ML estimates:

Ag2BaMgNi [#44] by ML-DFT-r2SCAN => plasma frequency ωp 4.2 eV
TaNb4Pt [P21/m] by ML-DFT-r2SCAN => plasma frequency ωp 4.3 eV
Ni4PdPt [Pmm2] by ML-DFT-r2SCAN => plasma frequency ωp 5.5 eV
CaFe2O6Y [#11] by ML-r²SCAN+U => plasma frequency ωp 1.8 eV
Ni4Rh6Ta5V5 [#38] by ML-DFT-r2SCAN => plasma frequency ωp 2.2 eV
InMg5Sr6 [#65] by ML-DFT-r2SCAN => plasma frequency ωp 3.5 eV
Au4Sr5Zn [#123] by ML-DFT-r2SCAN => plasma frequency ωp 5.2 eV
ordered Bi3PSe0.5S1.5 [#12] by ML-DFT-r2SCAN => plasma frequency ωp 3.9 eV
Cu5InSn [#164] by ML-DFT-r2SCAN => plasma frequency ωp 7.4 eV
B3C5N4 [#194] by ML-DFT-r2SCAN => Drude plasma frequency calculated with r2SCAN 3.0 eV
Sc3Zn8Zr [#156] by ML-DFT-r2SCAN => plasma frequency ωp 3.1 eV
MnRuSi2Y [#119] by ML-DFT-r2SCAN => plasma frequency ωp 3.6 eV
Ca5Ni3Pd2Pt4 [#129] by ML-DFT-r2SCAN => plasma frequency ωp 2.8 eV
Ge2N3Ti4 [#64] by ML-DFT-r2SCAN => plasma frequency ωp 3.3 eV
VRhNi [Cmcm] by ML-DFT-r2SCAN => plasma frequency ωp 3.5 eV
Ni6Sb [#123] by ML-DFT-r2SCAN => plasma frequency ωp 3.4 eV
B2Ba2CaPt7 [#166] by ML-DFT-r2SCAN => plasma frequency ωp 2.9 eV
Ag3MnPt12 [#123] by ML-DFT-r2SCAN => plasma frequency ωp 5.1 eV
Hf4ZnGaPd6 [P4mm] by ML-DFT-r2SCAN => plasma frequency ωp 3.7 eV
C3Cr2Mo4P3 [#15] by ML-DFT-r2SCAN => plasma frequency ωp 2.4 eV
Cu2NbSi4Zr [#99] by ML-DFT-r2SCAN => plasma frequency ωp 3.0 eV
Cr3Ge2V3 [#155] by ML-DFT-r2SCAN => plasma frequency ωp 3.0 eV
CFSY3 [#11] by ML-DFT-r2SCAN => plasma frequency ωp 2.5 eV
Au2Ca8Pd3 [#65] by ML-DFT-r2SCAN => plasma frequency ωp 2.9 eV
KLa4STi2 [#187] by ML-DFT-r2SCAN => plasma frequency ωp 1.8 eV
Ag2La3Pt4 [#12] by ML-DFT-r2SCAN => plasma frequency ωp 3.3 eV
In7Mg4Sn [#2] by ML-DFT-r2SCAN => plasma frequency ωp 6.6 eV
Hf2CoTe3Se8 [P2/m] by ML-DFT-r2SCAN => plasma frequency ωp 1.8 eV
FeTm6Zr2 [#189] by ML-r²SCAN+rVV10 => plasma frequency ωp 1.9 eV
Zn6Ni2Se7S [P-43m] by ML-DFT-r2SCAN => plasma frequency ωp 1.5 eV
As3GeIr6La [#31] by ML-DFT-r2SCAN => plasma frequency ωp 2.4 eV
Ca2Cu5Ga6La2Mn2 [#99] by ML-DFT-r2SCAN => plasma frequency ωp 3.2 eV